# Learned estimates of DFT results for materials that may not exist (not simulated directly)

crystal & symmetry & case & theory & ionization potential [eV] \\
\hline
(120)-oriented BaLa4NiW2O14 surface & P212121 & from the bulk band edges & ML-DFT-r2SCAN & 5.58 \\
RbAgTiF6 & P312 & (0001) surface, from the bulk band edges & ML-DFT-r2SCAN & 5.33 \\